crystal; space group; system; theory; remark; result
stannic oxide (SnO2); Pbcn; Ba-on-Sn substitution (Ba_Sn), in the growth that favours it most; ML-r²SCAN with HSE06 band edges; further charges may be stable; defect formation energy with E_F halfway between the VBM and CBM 6.22 eV
non-crystalline silicon aluminum yttrium oxynitride (Al/(Si+Al+Y) = 0.23, Y/(Si+Al+Y) = 0.12, N/(N+O) = 0.4); -; -; ML-r2SCAN; a learned potential made the glass; form. energy -2.25 eV atom⁻¹
BaSb2; P21/c; -; ML-r2SCAN; -; formation energy from the elements -0.87 eV atom⁻¹
single-layer MoS2 on a Pd(111) electrode; -; -; ML-r²SCAN+rVV10; -; unrelaxed W_sep 1.46 J m-2
non-crystalline Si0.74Al0.21Mg0.05O1.845; -; -; ML-r2SCAN; a learned potential made the glass; static dielectric constant ε_0 4.60
RhCuSi; Pnma; (001)-oriented surface; ML-r2SCAN; -; specific surface energy 1.71 J m-2
BiPa3O9; P21/m; neutral Pa vacancy, Pa-rich; ML-r2SCAN; -; E_f 14.75 eV
Rb2CuVO4; C2/m; (001)-oriented surface, from the bulk band edges; ML-HSE06; -; ionisation energy 4.63 eV
Sc3Lu–a-HfO2 interface; -; -; ML-r2SCAN; "a learned potential made the glass; this method failed a lab check"; EWF 3.36 eV
Mg(0001) on In2O3(110) (bixbyite structure); -; -; ML-r²SCAN+rVV10; this method failed a lab check; interfacial work of separation 2.02 J m-2
SrHfN2; P-4m2; -; an ML model of an optimally tuned hybrid with spin-orbit coupling; -; predicted band gap E_g 2.87 eV
InAs/ZnxMg1−xSe (x = 0.5625) grown on InP(001); -; -; ML-HSE06 with spin–orbit coupling; this method failed a lab check; conduction band offset E_c(Zn0.5625Mg0.4375Se) − E_c(InAs) 0.97 eV
SrPbF4; P4/mmm; (001) surface, from the bulk band edges; ML-HSE06; -; ionisation energy 6.92 eV
amorphous Zr72Hf18Si10 oxide; -; -; ML-r²SCAN+rVV10; a learned potential made the glass; modulus of elasticity 134 GPa
La2AgZn; Cmmm; -; ML-r2SCAN; -; formation energy from the elements -0.27 eV atom⁻¹
La3NiBi; Pnma; (210)-oriented surface; ML-r²SCAN+rVV10; -; specific surface energy 0.90 J m-2
Ca4Ag3F12; Im-3; -; ML-r2SCAN; -; incompressibility 65 GPa
RhCuIn; P4/nmm; -; ML-r2SCAN; -; formation energy from the elements -0.20 eV atom⁻¹
non-crystalline Sb0.16Se0.18S0.66; -; -; ML-r²SCAN+D3; a learned potential made the glass; form. energy 0.00 eV atom⁻¹
GaMgF6; P-1; -; ML-r²SCAN+U and HSE06; -; electronic contribution to the dielectric constant 2.26
face-centered cubic Ag(111) on a hexagonal BaAgSb(0001) substrate, lattice match 2; -; -; ML-r²SCAN+rVV10 with HSE06 band edges; this method failed a lab check; φ_Bn 0.85 eV
MgPd3Si2; P4/mmm; -; ML-r2SCAN; -; incompressibility 143 GPa
Sr3ScInSb4; Pmn21; (010)-oriented surface; ML-r2SCAN; -; ionisation energy 3.24 eV
β-W(111) on a monoclinic PbTi3O7(001) substrate; -; -; ML-r²SCAN+rVV10 with HSE06 band edges; this method failed a lab check; φ_Bn 0.64 eV
PbZrxTi1−xO3 (x = 0.25)/SrZrxTi1−xO3 (x = 0.25) grown on YLuO3(001); -; -; an ML model of a dielectric-dependent hybrid with spin–orbit coupling; this method failed a lab check; conduction band offset E_c(SrZr0.25Ti0.75O3) − E_c(PbZr0.25Ti0.75O3) 0.25 eV
Ce(111) bonded to ZnO(10−10) (wurtzite structure); -; -; ML-r²SCAN+rVV10; this method failed a lab check; interfacial work of separation 2.36 J m-2
V2Al5Ge; P4/mmm; (102) surface; ML-r2SCAN; -; work function φ 4.31 eV
tetragonal LuVO4(100)/cubic SrTiO3(110); -; -; ML-r²SCAN+rVV10; this method failed a lab check; interfacial work of separation 1.71 J m-2
TbGa5Ge10Rh5Pb; P4/mbm; -; ML-r2SCAN; -; formation energy from the elements -0.36 eV atom⁻¹
crystalline IrMo on amorphous ZrO2 with 7 O/nm² between them; -; -; ML-r2SCAN; "a learned potential made the glass; this method failed a lab check"; EWF 5.12 eV
orthorhombic Ta3N5(110)/cubic BeS(110); -; -; ML-r²SCAN+rVV10; this method failed a lab check; interfacial work of separation 0.97 J m-2
YOsP3; I4mm; (103) surface; ML-PBEsol; -; specific surface energy 1.15 J m-2